Estimated by a model fitted to DFT

- thulium(0001) (P6$_3$/mmc) on Ni$_3$Ge(111) (Pm$\bar{3}$m): ML-r2SCAN+rVV10 work of separation 3.76 J/m²